ML-r2SCAN gives Ir-doped Ni at 650 K a GB segregation free energy of -0.21 eV.

ML-r2SCAN gives I-doped Cu at 450 K a GB segregation free energy of -1.31 eV.

ML-r2SCAN predicts that P in Pd at 450 K has a GB segregation free energy of -1.34 eV.

ML-r2SCAN predicts that Br in Ti at 800 K has a GB segregation free energy of -0.53 eV.

ML-r2SCAN gives C in Co at 600 K a GB segregation free energy of -0.67 eV.

ML-r2SCAN gives Fe-doped Cu at 500 K a GB segregation free energy of -0.15 eV.

ML-r2SCAN predicts that N-doped Ti at 900 K has a GB segregation free energy of -0.04 eV.

ML-r2SCAN predicts that V-doped Pt at 550 K has a GB segregation free energy of 0.00 eV.

ML-r2SCAN gives F-doped Ni at 550 K a GB segregation free energy of -1.46 eV.

ML-r2SCAN predicts that Y-doped Pt at 500 K has a GB segregation free energy of -0.75 eV.

ML-r2SCAN gives Zn-doped Ta at 400 K a GB segregation free energy of -0.77 eV.

ML-r2SCAN gives O-doped Ag at 650 K a GB segregation free energy of -0.35 eV.

ML-r2SCAN predicts that Na-doped Ir at 650 K has a GB segregation free energy of -0.92 eV.

ML-r2SCAN predicts that O-doped Pt at 750 K has a GB segregation free energy of -0.48 eV.

ML-r2SCAN gives Al-doped Ir at 900 K a GB segregation free energy of -0.22 eV.

ML-r2SCAN predicts that Pb-doped Ti at 450 K has a GB segregation free energy of -0.36 eV.

ML-r2SCAN predicts that Ca-doped Rh at 600 K has a GB segregation free energy of -1.22 eV.

ML-r2SCAN predicts that Se in Ru at 700 K has a GB segregation free energy of -1.21 eV.

ML-r2SCAN predicts that Bi-doped Co at 450 K has a GB segregation free energy of -1.07 eV.

ML-r2SCAN gives Fe-doped Ru at 600 K a GB segregation free energy of -0.28 eV.

ML-r2SCAN gives O in Al at 400 K a GB segregation free energy of -0.37 eV.

ML-r2SCAN predicts that Bi-doped W at 400 K has a GB segregation free energy of -2.30 eV.

ML-r2SCAN predicts that Tc in Pt at 650 K has a GB segregation free energy of 0.01 eV.

ML-r2SCAN gives Sn in Ru at 700 K a GB segregation free energy of -0.69 eV.

ML-r2SCAN predicts that In-doped Ti at 450 K has a GB segregation free energy of -0.24 eV.

ML-r2SCAN gives Tl-doped W at 850 K a GB segregation free energy of -1.85 eV.

ML-r2SCAN predicts that Br in Ni at 800 K has a GB segregation free energy of -1.24 eV.

ML-r2SCAN predicts that Li in Ag at 900 K has a GB segregation free energy of -0.08 eV.

ML-r2SCAN gives As-doped Cu at 450 K a GB segregation free energy of -0.63 eV.

ML-r2SCAN predicts that Tl-doped Cu at 700 K has a GB segregation free energy of -0.73 eV.

ML-r2SCAN predicts that La-doped Rh at 900 K has a GB segregation free energy of -1.78 eV.

ML-r2SCAN predicts that Ti in Co at 400 K has a GB segregation free energy of -0.38 eV.